Estimates for ideal, clean interfaces

Formula; Theory; Work of separation [J/m²]
P-421m AgYTe2(001) on Fm-3m SrSe(100); ML-predicted r2SCAN+rVV10; 0.33
NdAlO3(01-12)/Cu2HgSiTe4(001) interface; ML-predicted r2SCAN+rVV10; 0.85